In0.125Ga0.875As/In0.4375Al0.3125Ga0.25P on GaAs(001) by ML-HSE06 + SOC (remark: this method failed a lab check) => VBO (first layer − the second layer) 0.71 eV